## La3Gd2Al3O12 (Ia-3d)
ML-r²SCAN results
bulk modulus B: 144 GPa

## KGaCl3 (P21/c)
ML-r²SCAN results
bulk modulus B: 11.4 GPa

## Y2HfGeTe6 (C2/m)
ML-r²SCAN+rVV10 results
bulk modulus B: 29.3 GPa

## In4Sb3N (P-43m)
ML-r²SCAN results
bulk modulus B: 53 GPa

## CsBi2CuS4 (Cmcm)
ML-r²SCAN results
bulk modulus B: 46.8 GPa

## ThPt2In (P6_3/mmc)
ML-r²SCAN results
bulk modulus B: 141 GPa

## CsLi2Sr4Fe2H15 (P-3m1)
ML-r²SCAN results
bulk modulus B: 41.6 GPa

## Au4Ni (R-3m)
ML-r²SCAN results
bulk modulus B: 158 GPa

## Ca2Mg2VIn5S13 (P4mm)
ML-r²SCAN+D4 results
bulk modulus B: 61 GPa

## Sr2Sn3O8 (C2/m)
ML-r²SCAN results
bulk modulus B: 116 GPa

## Zr2TeBr2 (P6_3/mmc)
ML-r²SCAN results
bulk modulus B: 28.7 GPa

## Zr3Sc5N5 (P4/mbm)
ML-r²SCAN results
bulk modulus B: 161 GPa